{"formula": "Ag2 S3 Se1 Sn1 Zn1", "sg": "P1", "xc": "ML-r²SCAN", "largest shear piezoelectric strain coefficient [pC/N]": 16}
{"formula": "Mn1 S2 Se6 W3", "sg": "P3m1", "xc": "ML-r2SCAN+rVV10 and r2SCAN", "largest shear piezoelectric strain coefficient [pC/N]": 1.2}
{"formula": "MgBe2Te3", "sg": "Cc", "xc": "ML-r2SCAN+rVV10 and r2SCAN", "largest shear piezoelectric strain coefficient [pC/N]": 2.0}
{"formula": "As3 Ca1 K1 O9", "sg": "P-6c2", "xc": "ML-r²SCAN", "largest shear piezoelectric strain coefficient [pC/N]": 2.1}
{"formula": "HgAl2Se4", "sg": "I-4", "xc": "ML-r²SCAN", "largest shear piezoelectric strain coefficient [pC/N]": 10}
{"formula": "As1 Cu1 La2 S5", "sg": "Ima2", "xc": "ML-r²SCAN", "largest shear piezoelectric strain coefficient [pC/N]": 26}
{"formula": "Ba3 Cr1 La1 Mn1 O8", "sg": "Amm2", "xc": "ML-r2SCAN+U and HSE06", "largest shear piezoelectric strain coefficient [pC/N]": 4}
{"formula": "O1 Se1 Sn1 Sr1", "sg": "R3m", "xc": "ML-r2SCAN+rVV10 and r2SCAN", "largest shear piezoelectric strain coefficient [pC/N]": 36}